At the ML-r2SCAN meta-GGA level, CuRhSnSe4 (#74) (T/K = 300) shows a lattice thermal conductivity κ_pure of isotopically pure material of 6.0 W/mK.
At the ML-r2SCAN meta-GGA level, La17EuO24Cl6 (P2/m) shows a ΔH_f of -3.56 eV/atom.